Rough figures, taken from calculations and perturbed at random

## α-quartz O₂Si, carbon at the oxygen position neighboring tin at the silicon position
approximate HSE06 hybrid DFT results
binding energy for neutral defects (> 0 is attractive): 0.83 eV

## Si-I, substitutional indium dopant neighboring a substitutional phosphorus dopant
approximate HSE06 hybrid DFT results
binding energy for In_Si[−1] + P_Si[+1] → (In_Si–P_Si)[0] (> 0 is attractive): 1.34 eV

## monoclinic ordered Hf₀.₅Zr₀.₅O₂ [Pc, #7], magnesium at the hafnium position neighboring scandium at the hafnium position, an ordered alloy
approximate HSE06 hybrid DFT results
binding energy for n-type limit, E_F = E_c (> 0 is attractive): -0.22 eV

## cubic O₃Y₂, germanium at the yttrium position neighboring silicon at the yttrium position
approximate HSE06 hybrid DFT results
remark: the host may rearrange around Ge_Y–Si_Y(+4)
binding energy for Fermi level at the host's own trapped hole's level (> 0 is attractive): 0.18 eV

## monoclinic O₂Zr [P2₁/c, #14], calcium at the zirconium position neighboring tantalum at the zirconium position
approximate HSE06 hybrid DFT results
binding energy for Ca_Zr[−2] + Ta_Zr[+1] → (Ca_Zr–Ta_Zr)[−1] (> 0 is attractive): 0.48 eV

## monoclinic HfO2 [P21/c], In on Hf's site next to Sr on Hf's site
approximate HSE06 hybrid DFT results
remark: the host may rearrange around In_Hf–Sr_Hf(-1); the host may rearrange around Sr_Hf(0)
binding energy for In_Hf[−1] + Sr_Hf[0] → (In_Hf–Sr_Hf)[−1] (> 0 is attractive): 1.04 eV

## beta-N₄Si₃, boron at the silicon position neighboring a silicon antisite on the nitrogen site
approximate HSE06 hybrid DFT results
remark: B_Si–Si_N can rearrange into a lower defect
binding energy for B_Si[0] + Si_N[+2] → (B_Si–Si_N)[+2] (> 0 is attractive): 3.97 eV

## zinc-blende CdTe [F-43m], Ag on Cd's site next to a vacancy of Te
approximate HSE06 hybrid DFT results
binding energy for Ag_Cd[−1] + V_Te[0] → (Ag_Cd–V_Te)[−1] (> 0 is attractive): 0.01 eV

## corundum (Al₂O₃), gallium at the aluminum position neighboring hafnium at the aluminum position
approximate HSE06 hybrid DFT results
binding energy for neutral defects (> 0 is attractive): 0.19 eV

## rutile O₂Ti, gallium at the titanium position neighboring magnesium at the titanium position
approximate HSE06 hybrid DFT results
remark: sensitive to the host's soft mode; the host may rearrange around Ga_Ti–Mg_Ti(+2)
binding energy for Fermi level at the host's own trapped hole's level (> 0 is attractive): 0.05 eV

## CuAu-I ordered InGaAs2 [P-4m2], C on As's site next to C on As's site, an ordered alloy
approximate HSE06 hybrid DFT results
remark: the host may rearrange around C_As–C_As(0)
binding energy for neutral defects (> 0 is attractive): 0.6 eV

## zinc-blende CSi, carbon antisite on the silicon site neighboring phosphorus at the silicon position
approximate HSE06 hybrid DFT results
binding energy for neutral defects (> 0 is attractive): 0.18 eV

## zinc-blende SZn [F4̄3m, #216], zinc vacancy neighboring the zinc vacancy
approximate HSE06 hybrid DFT results
remark: v_Zn–v_Zn can rearrange into a lower defect
binding energy for V_Zn[−2] + V_Zn[0] → (V_Zn–V_Zn)[−2] (> 0 is attractive): 0.63 eV

## α-quartz GeO2 [P3121], vacancy of O next to interstitial H
approximate HSE06 hybrid DFT results
binding energy for V_O[0] + Hᵢ[+1] → (V_O–Hᵢ)[+1] (> 0 is attractive): 0.61 eV

## diamond-cubic Ge, substitutional gallium dopant neighboring a substitutional phosphorus dopant
approximate HSE06 hybrid DFT results
binding energy for neutral defects (> 0 is attractive): 1.09 eV

## zinc-blende GaSb [F-43m], Be on Ga's site next to a vacancy of Sb
approximate HSE06 hybrid DFT results
remark: v_Sb can rearrange into a lower defect
binding energy for Be_Ga[−1] + V_Sb[+1] → (Be_Ga–V_Sb)[0] (> 0 is attractive): 0.75 eV

## zinc-blende AsGa [F4̄3m, #216], silicon at the arsenic position neighboring the gallium vacancy
approximate HSE06 hybrid DFT results
remark: Si_As–v_Ga can rearrange into a lower defect; v_Ga can rearrange into a lower defect
binding energy for Si_As[−1] + V_Ga[−1] → (Si_As–V_Ga)[−2] (> 0 is attractive): 0.22 eV

## zircon (O₄SiZr), yttrium at the zirconium position neighboring yttrium at the zirconium position
approximate HSE06 hybrid DFT results
binding energy for Y_Zr[0] + Y_Zr[0] → (Y_Zr–Y_Zr)[0] (> 0 is attractive): 0.37 eV

## ZB InP, carbon at the phosphorus position neighboring carbon at the phosphorus position
approximate HSE06 hybrid DFT results
remark: the host may rearrange around C_P–C_P(0)
binding energy for neutral defects (> 0 is attractive): 1.32 eV

## tungstenite (S₂W) [P6₃/mmc, #194], nitrogen at the sulfur position neighboring nitrogen at the sulfur position
approximate HSE06 hybrid DFT results
remark: N_S–N_S(-1) has its parts in two layers
binding energy for N_S[−1] + N_S[0] → (N_S–N_S)[−1] (> 0 is attractive): 0.46 eV

## cubic GaP, silicon at the gallium position neighboring the phosphorus vacancy
approximate HSE06 hybrid DFT results
remark: Si_Ga–v_P can rearrange into a lower defect; v_P can rearrange into a lower defect
binding energy for neutral defects (> 0 is attractive): 1.22 eV

## bixbyite In₂O₃ [Ia3̄, #206], titanium at the indium position neighboring hydrogen at an interstitial site
approximate HSE06 hybrid DFT results
binding energy for Fermi level at the host's own trapped hole's level (> 0 is attractive): -0.54 eV

## wurtzite AlN [P6₃mc, #186], carbon at the nitrogen position neighboring silicon at the aluminum position
approximate HSE06 hybrid DFT results
binding energy for C_N[0] + Si_Al[+1] → (C_N–Si_Al)[+1] (> 0 is attractive): 0.34 eV

## monoclinic Ga₂O₃, tin at the gallium position neighboring the gallium vacancy
approximate HSE06 hybrid DFT results
remark: Sn_Ga–v_Ga(+2) can rearrange into a lower defect; the host may rearrange around Sn_Ga–v_Ga(+2); Sn_Ga–v_Ga can rearrange into a lower defect; v_Ga(+1) can rearrange into a lower defect; the host may rearrange around v_Ga(+1); v_Ga can rearrange into a lower defect
binding energy for Sn_Ga[+1] + V_Ga[+1] → (Sn_Ga–V_Ga)[+2] (> 0 is attractive): 0.31 eV